According to ML-r²SCANh, BaZrSnO4 in C2/c has a high-frequency dielectric constant of 4.5.
At the ML-r²SCAN and r²SCAN+rVV10 level, CdInSbS in R3m shows a high-frequency dielectric constant of 9.